Q: What does ML-r2SCAN give for CsGdNi4Si4 (P4/mmm)?
A: The bulk modulus K is 53 GPa.